# Predictions of a model fitted to DFT for known or invented materials

[ML-r2SCAN] PtZn on 4H-SiC(000-1): γ_int = 1.2 J/m²